These calculated values have been blurred a little, so none is exact

approximate HSE gives F on O's site next to N on O's site in HfO2 (Pca21) a (+4/+2) level relative to the valence band maximum of 1.28 eV.
approximate HSE gives a vacancy–zinc defect pair (V_Ga–Zn_Ga) in beta-Ga₂O₃ (C2/m, No. 12) (remark: Zn_Ga–v_Ga(-3) may not be converged; Zn_Ga–v_Ga can rearrange into a lower defect) a (0/−3) level relative to the valence band maximum of 1.98 eV.
approximate HSE gives a zinc–oxygen defect pair (Zn_Al–O_N) in aluminum nitride AlN (remark: at or just beyond a band edge in HSE06) a (0/−2) level relative to the valence band maximum of 5.54 eV.
approximate HSE predicts that a lanthanum–carbon defect pair (La_Al–C_Al) in alpha-Al₂O₃ (R3̄c, No. 167) (remark: C_Al–La_Al(-3) has rearranged away from the named sites; C_Al–La_Al(-4) has rearranged away from the named sites; the host may rearrange around C_Al–La_Al(-4); C_Al–La_Al(-4) may not be converged) has a (−3/−4) level relative to the valence band maximum of 6.98 eV.